{"compound": "non-crystalline Si0.73Sc0.2Al0.07Ox", "method": "ML-DFT-r2SCAN", "remark": "a learned potential made the glass", "DC dielectric constant": 5.8}
{"compound": "non-crystalline Y0.69Zr0.31Ox", "method": "ML-DFT-r2SCAN", "remark": "a learned potential made the glass", "DC dielectric constant": 20}